# Machine-learning estimates for known or invented materials (not calculations)

crystal	space group	system	theory	remark	ionization energy [eV]
K<sub>4</sub>Zr<sub>4</sub>Cu<sub>4</sub>Te<sub>3</sub>Se<sub>9</sub>	C2/c	(111) slab	ML-r2SCAN	-	4.2
Cu2HgF6	Pnnm	(210) surface	ML-r2SCAN	-	7.5
SrCd2Sb2	P-3m1	(01-12) surface	ML-r2SCAN	-	4.0
NaZnN	P6<sub>3</sub>/mmc	(11-22) slab	ML-r2SCAN	-	3.0
Cd<sub>4</sub>HgTe<sub>5</sub>	P6<sub>3</sub>mc	(21-30) slab	ML-r2SCAN	-	5.5
Ni<sub>3</sub>SnO<sub>5</sub>	C2	(31-1) slab	ML-r2SCAN+U	-	5.5
AgZn<sub>2</sub>AlSe<sub>4</sub>	I-42m	(211) slab	ML-r2SCAN+rVV10	-	5.8
Cs<sub>4</sub>Hf<sub>2</sub>Zr<sub>2</sub>PtO<sub>12</sub>	P-3m1	(01-12) slab	ML-r2SCAN	-	4.0
RhPTe	P213	(100) surface	ML-r2SCAN	-	5.0
NdLuTi<sub>2</sub>O<sub>7</sub>	Ima2	(210) slab	ML-r2SCAN	4f levels left out	6.3
NiPdF4	P-421m	(101) surface	ML-r2SCAN+U+rVV10	-	7.1
calcium plumbate	Pbam	(111) slab	ML-r2SCAN	-	5.1
Cs<sub>2</sub>ZnPb	P4<sub>2</sub>/m	(001) slab	ML-r2SCAN	-	1.6
Hf<sub>2</sub>TiO<sub>6</sub>	P2<sub>1</sub>/c	(13-1) slab	ML-r2SCAN	-	7.1
CuZnBeAlTe4	I-4	(121) surface	ML-r2SCAN+rVV10	-	5.2
MgTe	Pna21	(100) surface	ML-r2SCAN	-	6.2
Cs2LiNdBr6	Fm-3m	(111) surface	ML-r2SCAN+rVV10	4f levels left out	6.3
SrMgAl<sub>4</sub>O<sub>8</sub>	P2<sub>1</sub>	(100) slab	ML-r2SCAN	-	5.4
CsCdF2Cl	P4/mmm	(211) surface	ML-r2SCAN	-	7.1
Na<sub>5</sub>InO<sub>4</sub>	P2<sub>1</sub>/m	(10-1) slab	ML-r2SCAN	-	3.8
zinc iodide	Ibam	(110) slab	ML-r2SCAN+rVV10	-	6.5
MgAl<sub>4</sub>O<sub>7</sub>	Pmn2<sub>1</sub>	(110) slab	ML-r2SCAN+rVV10	-	6.8
NaLiGeO<sub>3</sub>	P2<sub>1</sub>2<sub>1</sub>2<sub>1</sub>	(120) slab	ML-r2SCAN	-	5.5
ZnPb<sub>2</sub>O<sub>5</sub>	Cmcm	(110) slab	ML-PBEsol	-	6.5
lead aluminate	C2/c	(110) slab	ML-r2SCAN+rVV10	-	6.0
AgAsS<sub>2</sub>	C2/c	(101) slab	ML-r2SCAN+rVV10	-	5.4
B7AsO12	P213	(100) surface	ML-r2SCAN+U	-	7.9
Zn<sub>8</sub>Te<sub>2</sub>Se<sub>5</sub>S	P3m1	(01-12) slab	ML-r2SCAN	-	5.5
Hf<sub>2</sub>Zr<sub>3</sub>Sn<sub>15</sub>O<sub>40</sub>	P4/m	(130) slab	ML-r2SCAN	-	7.1
Hf2Se5	P21/m	(10-1) surface	ML-r2SCAN+rVV10	-	5.3
Ba<sub>2</sub>CaSb<sub>2</sub>	Ibam	(010) slab	ML-r2SCAN+rVV10	-	3.3
Li<sub>7</sub>Fe<sub>7</sub>O<sub>12</sub>(O<sub>2</sub>)<sub>2</sub>	Cmcm	(001) slab	ML-r2SCAN+U	-	5.2